Estimated by a model fitted to DFT

Formula	Space group	Case	Theory	Remark	Result
β-Ga2O3	C2/m	interstitial Cr next to interstitial Cu	ML-estimated HSE06	-	binding energy ((Cr_i–Cu_i)³⁺ formed from Cr_i²⁺ + Cu_i¹⁺, energy released on pairing) -0.34 eV
zinc-blende Si0.5Ge0.5	F-43m	complex of a substitutional Au impurity at the Si site and O in an interstitial position (Au_Si–O_i), ordered alloy structure	surrogate HSE06	-	binding energy (Fermi energy at the valence band edge, energy released on pairing) 0.32 eV
SnO2	P42/mnm	N migration by the interstitial mechanism, rutile, charge -1	ML-predicted r²SCAN	-	migration barrier 1.43 eV
diamond-cubic carbon	-	Fe_i migration, triply positive	estimated r²SCAN	-	migration barrier 1.88 eV
monoclinic zirconium oxide	P2_1/c	complex of a substitutional Ba impurity at the Zr site and F in an interstitial position (Ba_Zr–F_i)	ML-estimated HSE06	-	binding energy (Fermi energy at mid-gap, energy released on pairing) 0.47 eV
monoclinic hafnium dioxide	-	complex of a substitutional F impurity at the O site and a substitutional Nb impurity at the Hf site (F_O–Nb_Hf)	ML-estimated HSE06	shallow levels aren't counted	transition level ε(1+/0) measured down from the CBM 1.57 eV
alpha-quartz SiO2	P3221	C on O's site next to interstitial N	estimated HSE06	-	binding energy ((C_O–N_i)²⁺ formed from C_O¹⁺ + N_i¹⁺, energy released on pairing) 3.74 eV
theta-aluminium oxide	-	complex of a substitutional B impurity at the Al site and a substitutional Si impurity at the O site (B_Al–Si_O)	ML-HSE06	-	binding energy ((B_Al–Si_O)²⁻ formed from B_Al⁰ + Si_O²⁻, energy released on pairing) 1.35 eV
4H-silicon carbide	P6_3mc	complex of a substitutional F impurity at the Si site and a substitutional Ti impurity at the C site (F_Si–Ti_C)	ML-HSE06	-	binding energy ((F_Si–Ti_C)²⁻ formed from F_Si¹⁻ + Ti_C¹⁻, energy released on pairing) 3.48 eV
silicon-I	-	complex of Mn in an interstitial position and Na in an interstitial position (Mn_i–Na_i)	ML-predicted HSE06	-	binding energy (Fermi energy at mid-gap, energy released on pairing) -0.05 eV
rock-salt magnesia	-	complex of a substitutional Nb impurity at the Mg site and a vacant Mg site (Nb_Mg–Va_Mg)	surrogate HSE06	shallow levels aren't counted	transition level ε(1+/0) measured from the VBM 3.41 eV
bixbyite indium sesquioxide	-	complex of a substitutional Si impurity at the O site and a substitutional Sr impurity at the In site (Si_O–Sr_In)	surrogate HSE06	-	binding energy ((Si_O–Sr_In)³⁺ formed from Si_O⁴⁺ + Sr_In¹⁻, energy released on pairing) 2.14 eV
sinoite (disilicon dinitride oxide)	-	complex of a substitutional F impurity at the N site and a substitutional Y impurity at the Si site (F_N–Y_Si)	estimated HSE06	shallow levels aren't counted	transition level ε(1+/1-) measured down from the CBM 2.9 eV
zinc-blende boron nitride	-	Cr_i migration, net charge 0	ML-r²SCAN	-	migration barrier 2.2 eV
ordered Hf0.5Zr0.5O2	Pc	complex of a substitutional C impurity at the Hf site and a substitutional Te impurity at the O site (C_Hf–Te_O), ordered alloy structure	estimated HSE06	-	binding energy ((C_Hf–Te_O)⁵⁻ formed from C_Hf⁴⁻ + Te_O¹⁻, energy released on pairing) 2.37 eV
wurtzite gallium(III) nitride	P6_3mc	complex of a substitutional C impurity at the Ga site and Li in an interstitial position (C_Ga–Li_i)	surrogate HSE06	-	binding energy ((C_Ga–Li_i)¹⁺ formed from C_Ga¹⁺ + Li_i¹⁺ + e⁻, energy released on pairing) 0.66 eV
tungstenite (tungsten disulphide)	P6_3/mmc	complex of a substitutional Mo impurity at the W site and Cu in an interstitial position (Mo_W–Cu_i)	ML-predicted HSE06	-	binding energy (neutral defects, energy released on pairing) 0 eV
diamond-cubic germanium	-	complex of substitutional S and Cl in an interstitial position (S_Ge–Cl_i)	ML-HSE06	shallow levels aren't counted	transition level ε(1+/0) measured from the VBM 0.66 eV
anatase titania	-	complex of a substitutional Sn impurity at the Ti site and a substitutional Zn impurity at the Ti site (Sn_Ti–Zn_Ti)	surrogate HSE06	-	binding energy (neutral defects, energy released on pairing) 0.16 eV
2H-tungsten diselenide	P6_3/mmc	complex of a substitutional Fe impurity at the W site and a substitutional Hf impurity at the W site (Fe_W–Hf_W)	surrogate HSE06	-	binding energy ((Fe_W–Hf_W)¹⁻ formed from Fe_W⁰ + Hf_W¹⁻, energy released on pairing) 0.15 eV
zinc-blende indium(III) phosphide	-	complex of H in an interstitial position and Li in an interstitial position (H_i–Li_i)	surrogate HSE06	shallow levels aren't counted	transition level ε(2+/0) measured from the VBM 0.82 eV
romarchite (stannous oxide)	-	complex of a substitutional Ba impurity at the Sn site and a native Sn interstitial (Ba_Sn–Sn_i)	estimated HSE06	shallow levels aren't counted	transition level ε(2+/0) measured from the VBM 0.61 eV